Estimated by a model fitted to DFT

formula; functional; remark; work of separation [J/m²]
orthorhombic BaSiO3(001) deposited on orthorhombic AlTaO4(001); ML-predicted r2SCAN+rVV10; -; 1.3
In(101) on Ni2Si(101) (Co2Si structure); ML-predicted r2SCAN+rVV10; this method has passed no lab check, and failed one on pairs that react; 2.1
orthorhombic SrSn(010) deposited on α-SnWO4(010); ML-predicted r2SCAN+rVV10; this method failed a lab check: work of separation; 1.3
tetragonal SrWO4(001) deposited on rhombohedral Ga2O3(10-11); ML-predicted r2SCAN+rVV10; -; 1
tetragonal PbTiO3(100) deposited on antifluorite Na2O(110); ML-predicted r2SCAN+rVV10; -; 2.3
orthorhombic W2C(010) deposited on orthorhombic Nb2C(100); ML-predicted r2SCAN+rVV10; -; 5.1
orthorhombic CaH2(011) deposited on trigonal Sm2O2Se(01-11); ML-predicted r2SCAN+rVV10; -; 1
Mg(0001) on AlF3(01−12) (rhombohedral trifluoride structure); ML-predicted r2SCAN+rVV10; this method failed a lab check: a work of adhesion's change between two substrates; 0.5